# Predictions of a model fitted to DFT for real and hypothetical materials

AlAu4CaY2 (R-3m) by ML-r2SCAN => ρλ product along the least favorable axis 21.3 ×10⁻¹⁶ Ω m²
Cu3Zn7 (C2/m) by ML-r2SCAN => ρλ product along the least favorable axis 9.0 ×10⁻¹⁶ Ω m²
Ba2Ga6Ir4Pt (P6_3/mmc) by ML-r2SCAN+rVV10 => ρλ product along the least favorable axis 40.0 ×10⁻¹⁶ Ω m²
NiP6Pd (R-3) by ML-r2SCAN+rVV10 => ρλ product along the least favorable axis 26.2 ×10⁻¹⁶ Ω m²
GeIr5P2Zn2 (P4/mbm) by ML-r2SCAN => ρλ product along the least favorable axis 46.3 ×10⁻¹⁶ Ω m²
Zn12In3GaAu16 (Pm) by ML-r2SCAN => ρλ product along the least favorable axis 16.3 ×10⁻¹⁶ Ω m²
Hf2GaSe6 (C2/m) by ML-r2SCAN+rVV10 => ρλ product along the least favorable axis 129 ×10⁻¹⁶ Ω m²
Ga7LaPt5 (Imm2) by ML-r2SCAN => ρλ product along the least favorable axis 40.2 ×10⁻¹⁶ Ω m²
AlBa6N (C2/m) by ML-r2SCAN+rVV10 => ρλ product along the least favorable axis 91 ×10⁻¹⁶ Ω m²
CuGa2Pt4 (Ibam) by ML-r2SCAN => ρλ product along the least favorable axis 18.0 ×10⁻¹⁶ Ω m²
AlPd2Zr (P4/mmm) by ML-r2SCAN => ρλ product along the least favorable axis 11.8 ×10⁻¹⁶ Ω m²
In2Pd4Pt2Ti (C2/m) by ML-r2SCAN => ρλ product along the least favorable axis 23.3 ×10⁻¹⁶ Ω m²
SrFe5Pd6 (P2/m) by ML-r2SCAN => ρλ product along the least favorable axis 21.0 ×10⁻¹⁶ Ω m²
In2Sn5 (R-3m) by ML-r2SCAN => ρλ product along the least favorable axis 8.6 ×10⁻¹⁶ Ω m²
Sc5Sn4Zr (P4/mmm) by ML-r2SCAN => ρλ product along the least favorable axis 47.0 ×10⁻¹⁶ Ω m²
As2BaSi2 (Cmcm) by ML-r2SCAN => ρλ product along the least favorable axis 214 ×10⁻¹⁶ Ω m²
Ag6Ga4Sc4Y (P4/nmm) by ML-r2SCAN => ρλ product along the least favorable axis 32.0 ×10⁻¹⁶ Ω m²
Hf2SiV5 (Pbam) by ML-r2SCAN => ρλ product along the least favorable axis 38.2 ×10⁻¹⁶ Ω m²
Ag3Au8Si16Te6 (P3m1) by ML-r2SCAN => ρλ product along the least favorable axis 251 ×10⁻¹⁶ Ω m²
Mn5NbTi6 (Cmmm) by ML-r2SCAN => ρλ product along the least favorable axis 12.6 ×10⁻¹⁶ Ω m²
Al9B2Ba3Sr3 (P1) by ML-r2SCAN => ρλ product along the least favorable axis 76 ×10⁻¹⁶ Ω m²
BaY2C2 (I4/mmm) by ML-r2SCAN => ρλ product along the least favorable axis 109 ×10⁻¹⁶ Ω m²
Ge3La2Pt (P6/mmm) by ML-r2SCAN => ρλ product along the least favorable axis 28.4 ×10⁻¹⁶ Ω m²
GeRh2Y3 (Cmcm) by ML-r2SCAN => ρλ product along the least favorable axis 49.3 ×10⁻¹⁶ Ω m²
Pt6RhS2 (P-62m) by ML-r2SCAN => ρλ product along the least favorable axis 19.4 ×10⁻¹⁶ Ω m²
Cu2EuP2Sr (P-3m1) by ML-r2SCAN => ρλ product along the least favorable axis 181 ×10⁻¹⁶ Ω m²
In8IrRh2Ru (R-3) by ML-r2SCAN => ρλ product along the least favorable axis 19.9 ×10⁻¹⁶ Ω m²
Co2FeGaZn (P4/mmm) by ML-r2SCAN => ρλ product along the least favorable axis 17.2 ×10⁻¹⁶ Ω m²
AlCoIrO6 (P-31c) by ML-r2SCAN => ρλ product along the least favorable axis 160 ×10⁻¹⁶ Ω m²
Y15Ti5Zn6Cu4 (P4mm) by ML-r2SCAN => ρλ product along the least favorable axis 79 ×10⁻¹⁶ Ω m²
CoPd5 (C2/m) by ML-r2SCAN => ρλ product along the least favorable axis 11.1 ×10⁻¹⁶ Ω m²
In4MgRh2Ru3 (P-4m2) by ML-r2SCAN => ρλ product along the least favorable axis 27.3 ×10⁻¹⁶ Ω m²